Ba2 La1 Pa1 Sb4 (space group P2/m, monoclinic)
functional: ML-r2SCAN shifted to the HSE06 gap
birefringence at 589 nm: 0.36

Cu1 Ge1 In1 Se4 (space group I4̄, tetragonal)
functional: ML-r2SCAN+rVV10 and r2SCAN
highest polar longitudinal frequency: 278 cm-1